Estimates from a network trained on simulations for materials that may not exist (not first-principles results)

With ML-r2SCAN+rVV10, we obtain for trigonal AuBiZn₂ [P-3m1] an incompressibility of 69 GPa.

Calculations on hexagonal La₂Rh₃Ru [P6₃/mmc] with ML-DFT (r2SCAN) yield an incompressibility of 144 GPa.